Estimates, from a fitted model

# ML-estimated bandgap [eV]; ML-estimated relative permittivity
KAlHgSe3: 2.37, 11
ZnPAuS₄: 2.54, 10
Li₃AlAs₂: 1.87, 12
MgBi₂Se₄: 0.59, 72
Co₀.₉₂Li₀.₀₈F₂: 5.32, 6.0
Sr₄Sb₂O [#139]: 1.32, 22
Ho₀.₉Tb₀.₁ClWO₄: 3.78, 10
Bi₂STa₂O₁₁: 3.54, 48
Ba₄Cr₃S₈Br: 1.46, 12
Ba₂CoNa₂(SeO)₂: 1.77, 13
Dy₂Si₀.₀₆C₀.₉₄N₂O₂: 4.53, 11
Ba₀.₂₈Mn₀.₇₂GeS₂: 1.61, 19
Zn₂Hg₀.₉₂Mg₀.₀₈Se₃: 1.46, 12
Ag2W0.9Ta0.1O4: 3.09, 11
Ba₃V₂Se₉ [#14]: 1.15, 14
RbEuBr₃: 2.96, 6.4
In₂Bi₃S₇I: 1.56, 44
BaMgSnSe4: 2.14, 10
Sn4O3S: 1.04, 19
SrTa₂Cu₃(HO₅)₂: 2.20, 27
CdAl₁.₉₂Sc₀.₀₈Se₄: 2.99, 9
CsCeO2: 3.04, 17
Cs2ZrI6: 2.30, 8
Tb₄Nb₂Ni₃Sn₂S₁₈: 0.95, 19
CdGa₂GeSe₆: 2.32, 11
RbAgS: 2.07, 10
K₆MgGa₂Ge₇Se₂₁: 2.19, 9
La₃Si₂Te₈I: 1.28, 15
BiCoS: 0.14, 33
Rb₂KFeCl₆: 2.16, 7.0
K₂Al₂P₂S₉: 3.48, 7.5
Cs₃AlO: 1.13, 12